Surrogate-model predictions

1. alpha-Al2O3 (space group R-3c), first-neighbour pair formed by a single F interstitial and the Cu interstitial: ML-HSE06 (remark: shallow levels aren't counted) transition level below conduction band (+1/0) 4.85 eV
2. wurtzite GaN (space group P63mc), Cd in place of one Ga atom next to Te in place of one N atom: surrogate HSE06 (remark: shallow levels aren't counted) +3/+2 transition level relative to the CBM (downward) 3.13 eV